Estimated by a model fitted to DFT

tetragonal strontium titanium oxide, W-Zr pair (W_Ti–Zr_Sr); surrogate HSE06 (remark: shallow levels aren't counted); E(0/1+) - E_VBM: 3.35 eV
zinc-blende ZnS (F-43m), Cl-P pair (Cl_S–P_S); ML-estimated HSE06 (remark: shallow levels aren't counted); E(1+/2+) - E_VBM: 0.22 eV